ML estimates (not calculations).

Zr4SnPbO12(1-20) surface in P-1, no. 2 / ML-r²SCAN+rVV10 / E_vac − E_VBM 6.99 eV
Mg2Sn5N8(010) surface in Pmn21, no. 31 / ML-r2SCAN / E_vac − E_VBM 5.36 eV